ML estimates for known or invented materials (not first-principles results)

ML-r2SCAN run on (211) Ag2RuCo surface in Fm-3m, no. 225 finished: work function = 4.38 eV
ML-DD-RSH-CAM run on CdZnGe2P4 in I-4, no. 82, platinum substituting for zinc (remark: further charges may be stable) finished: transition level above valence band (0/-1) = 1.15 eV